A fitted model's guesses for materials that may not exist (not first-principles results).

## Hf0.53Nb0.29Zr0.18Ox glass
ML-r2SCAN with HSE06's shift results
remark: a learned potential made the glass; this method failed a lab check
estimated Tauc gap: 4.38 eV

## Hf-Al-Sr-Sc-O-N glass (cation ratio Hf:Al:Sr:Sc = 33:27:22:18, N/(N+O) = 0.05)
ML-r2SCAN with HSE06's shift results
remark: a learned potential made the glass; this method failed a lab check
estimated Tauc gap: 4.84 eV

## amorphous Sb50S36Se14
ML-r2SCAN with HSE06's shift results
remark: a learned potential made the glass; this method failed a lab check
estimated Tauc gap: 1.02 eV

## LaScOx glass (La:Sc = 71:29)
ML-r2SCAN with HSE06's shift results
remark: a learned potential made the glass; this method failed a lab check
estimated Tauc gap: 5.05 eV

## Al0.61Sr0.28Y0.11Ox glass
ML-r2SCAN with HSE06's shift results
remark: a learned potential made the glass; this method failed a lab check
estimated Tauc gap: 5.37 eV

## Nb0.38La0.28Hf0.23Ti0.11Ox glass
ML-r2SCAN with HSE06's shift results
remark: a learned potential made the glass; this method failed a lab check
estimated Tauc gap: 4.44 eV

## Sc-O-N glass (N/(N+O) = 0.46)
ML-r2SCAN with HSE06's shift results
remark: a learned potential made the glass; this method failed a lab check
estimated Tauc gap: 3.27 eV

## Al-Mg-B-O-N glass (cation ratio Al:Mg:B = 63:26:11, N/(N+O) = 0.09)
ML-r2SCAN with HSE06's shift results
remark: a learned potential made the glass; this method failed a lab check
estimated Tauc gap: 5.01 eV

## Ge–Te–Se glass (17 at.% Ge, 6 at.% Te and 77 at.% Se)
ML-r2SCAN with HSE06's shift results
remark: a learned potential made the glass; this method failed a lab check
estimated Tauc gap: 1.53 eV

## LaHfGeOx glass (La:Hf:Ge = 78:11:11)
ML-r2SCAN with HSE06's shift results
remark: a learned potential made the glass; this method failed a lab check
estimated Tauc gap: 5.08 eV

## Zr–Se–S glass (23 at.% Zr, 53 at.% Se and 24 at.% S)
ML-r2SCAN with HSE06's shift results
remark: a learned potential made the glass; this method failed a lab check
estimated Tauc gap: 1.67 eV

## Sn–Ge–As glass (42 at.% Sn, 19 at.% Ge and 39 at.% As)
ML-r2SCAN with HSE06's shift results
remark: a learned potential made the glass; this method failed a lab check
estimated Tauc gap: 0.27 eV

## Ag–Sn–Ge–Sb glass (75 at.% Ag, 14 at.% Sn, 8 at.% Ge and 3 at.% Sb)
ML-r2SCAN with HSE06's shift results
remark: a learned potential made the glass; this method failed a lab check
estimated Tauc gap: 1.72 eV

## amorphous B56Hf44 oxynitride with 50% N
ML-r2SCAN with HSE06's shift results
remark: a learned potential made the glass; this method failed a lab check
estimated Tauc gap: 3.81 eV

## Mg0.37Ge0.35Sn0.22W0.06Ox glass
ML-r2SCAN with HSE06's shift results
remark: a learned potential made the glass; this method failed a lab check
estimated Tauc gap: 3.84 eV

## Ge–Se glass (7 at.% Ge and 93 at.% Se)
ML-r2SCAN with HSE06's shift results
remark: a learned potential made the glass; this method failed a lab check
estimated Tauc gap: 1.54 eV